Machine-learning estimates, not calculations

formula, theory, remark, W_sep [J m⁻²]
NbIr3(110) (Pm-3m) deposited on Nb(110) (Im-3m), surrogate r2SCAN+rVV10, -, 5.74
Ti(10-10) (P6_3/mmc) deposited on CoSi(110) (P2_13), surrogate r2SCAN+rVV10, -, 4.4
Li(110) on MoSi2(110) (molybdenum disilicide structure), surrogate r2SCAN+rVV10, "this method has passed no lab check, and failed one on pairs that react", 1.85
Pd2Ge(11-21) (P-62m) deposited on YPd3(111) (Pm-3m), surrogate r2SCAN+rVV10, -, 3.02